Surrogate-model predictions

| crystal | method | remark | ideal work of separation [J/m^2] |
|---|---|---|---|
| cubic TiW(110) [bcc (110)] on top of CaCu5-type YCo5(0001) | surrogate r²SCAN+rVV10 | - | 4.83 |
| hexagonal Zn(0001) on top of hexagonal InGaO3(0001) | surrogate r²SCAN+rVV10 | this method failed a lab check: work of separation | 0.88 |
| P-3m1 Mg3Sb2(10-11) on P212121 BaGeO3(001) | surrogate r²SCAN+rVV10 | - | 0.73 |
| P4/nmm SnO(001) on Pnma NaMgF3(101) | surrogate r²SCAN+rVV10 | - | 0.29 |
| Fm-3m Ir(110) on Cmcm ZrTe5(010) | surrogate r²SCAN+rVV10 | - | 2.05 |
| cubic Nb3Sn(100) on top of anti-ThCr2Si2-type Gd2BiO2(001) | surrogate r²SCAN+rVV10 | - | 3.05 |
| rhombohedral Ba3Nb2O8(0001) on top of hexagonal Na3As(0001) | surrogate r²SCAN+rVV10 | - | 0.91 |
| P6/mmm LaGa2(10-12) on Pm-3m NbO(100) | surrogate r²SCAN+rVV10 | - | 2.62 |
| cubic Ir(110) on top of cubic DyH2(111) | surrogate r²SCAN+rVV10 | - | 3.81 |
| orthorhombic Sr2Nb2O7(010) on top of rhombohedral BiFeO3(11-20) | surrogate r²SCAN+rVV10 | - | 1.23 |
| cubic BAs(110) on top of trigonal GeO2(10-11) | surrogate r²SCAN+rVV10 | - | 1.45 |
| C15 NdPt2(111) on top of hexagonal AgCoO2(0001) | surrogate r²SCAN+rVV10 | this method failed a lab check: work of separation | 3.5 |
| P63/mmc MnAs(10-11) on I4/mmm Pt2Si(101) | surrogate r²SCAN+rVV10 | - | 2.13 |
| cubic RuAl(111) on top of trigonal SnSe2(0001) | surrogate r²SCAN+rVV10 | this method failed a lab check: work of separation | 2.78 |
| TiSi2(111) (Fddd) on top of hexagonal Hf5Al3N(10-10) | surrogate r²SCAN+rVV10 | - | 3.17 |
| tetragonal Ta2B(211) on top of fcc Cu(100) | surrogate r²SCAN+rVV10 | - | 3.77 |
| tetragonal MnPd(110) on top of orthorhombic MoP2(111) | surrogate r²SCAN+rVV10 | - | 2.69 |
| P-3m1 BaMg2Bi2(0001) on P63/mmc LiNbO2(0001) | surrogate r²SCAN+rVV10 | - | 0.6 |
| hexagonal Sm(0001) on top of orthorhombic Hf3AlN(010) | surrogate r²SCAN+rVV10 | - | 2.9 |
| pyrite CoS2(100) on top of cubic Ba3SnO(110) | surrogate r²SCAN+rVV10 | - | 1.41 |
| hexagonal Sm(0001) on top of monoclinic PrCuS2(001) | surrogate r²SCAN+rVV10 | this method failed a lab check: work of separation | 2.27 |
| tetragonal CoPt(100) on top of tetragonal AgInSe2(110) | surrogate r²SCAN+rVV10 | this method failed a lab check: work of separation | 1.88 |
| rhombohedral Ti2O3(0001) on top of C49 ZrSi2(010) | surrogate r²SCAN+rVV10 | - | 2.54 |
| hexagonal SrCuAs(10-10) on top of spinel ZnRh2O4(100) | surrogate r²SCAN+rVV10 | - | 2.24 |